At the ML-r2SCAN+rVV10 level, K2Na2As4W2S37 [P-1] shows an effective mass of a hole (m*<sub>h</sub>) of 8.6 m0.
According to ML-r2SCAN+rVV10, NiRh<sub>14</sub>(110) [P4<sub>2</sub>/mnm, #136] has a specific surface energy of 2.77 J m⁻².
At the ML-r2SCAN meta-GGA level, BaSn<sub>2</sub>O<sub>5</sub>(20-1) [C2/m, #12] shows an IP of 5.39 eV.
At the ML-r2SCAN+rVV10 level, TlInI<sub>2</sub>(110) [I-42d, #122] shows an IP of 5.27 eV.
According to ML-r2SCAN+rVV10 with HSE06 band edges, a ZrSiS(001)/Ca<sub>3</sub>SnO(100) Schottky contact, fit 2 (remark: this method failed a lab check) has an n-type Schottky barrier of 0.88 eV.
According to ML-r2SCAN meta-GGA, MgB<sub>2</sub> on a GaAs(110) substrate has an interfacial energy σ of 0.87 J m⁻².
At the ML-r2SCAN with HSE06 band edges level, a N-for-O substitution (N<sub>O</sub>) in Li<sub>6</sub>Ho(BO<sub>3</sub>)<sub>3</sub> [P2<sub>1</sub>/c, #14] (in the growth that favours it most) (remark: further charges may be stable) shows a defect formation enthalpy with the Fermi energy at midgap of 1.82 eV.
At the ML-r2SCAN with HSE06 band edges level, VPd<sub>2</sub> on an AlP(110) substrate (remark: this method failed a lab check) shows an n-type Schottky barrier of 0.81 eV.
According to ML-r2SCAN+rVV10, C<sub>3</sub>H<sub>9</sub>Li<sub>2</sub>ClO<sub>7</sub>S [P-1, #2] has an effective mass of a hole (m*<sub>h</sub>) of 16.8 m0.
At the ML-r2SCAN+U level, K<sub>2</sub>MnHf<sub>5</sub>O<sub>15</sub> [P2<sub>1</sub>/m, #11] shows an effective mass of a hole (m*<sub>h</sub>) of 6.5 m0.
At the ML-r2SCAN meta-GGA level, Sr<sub>2</sub>ZnGa<sub>4</sub>Ge<sub>3</sub> [P-4m2, #115] shows an unscreened plasma frequency of 5.21 eV.
At the ML-r2SCAN+rVV10 level, a Ni(001) coating on B-terminated CuAl2-type W<sub>2</sub>B(001) (remark: this method failed a lab check) shows an ideal work of separation (W<sub>sep</sub>) of 4.94 J m⁻².
At the ML-r2SCAN meta-GGA level, an amorphous SiO<sub>2</sub>/HfO<sub>2</sub> stack with an oxide layer whose cations are 75% yttrium and 25% dysprosium (remark: a learned potential made the glass; this method failed a lab check; the HfO2 is largely crystalline) shows a gate threshold voltage shift of -0.390 V.
According to ML-r2SCAN meta-GGA, InNi<sub>4</sub>Mg [F-43m, #216] has a predicted band gap of 0.00 eV.
According to ML-HSE06 hybrid DFT, Ba<sub>3</sub>YTi<sub>2</sub>O<sub>8</sub> [P-1, #2] has a predicted band gap of 1.14 eV.
At the ML-r2SCAN+U level, RhTiBO5 [P-1] shows a formation enthalpy of -2.32 eV/atom.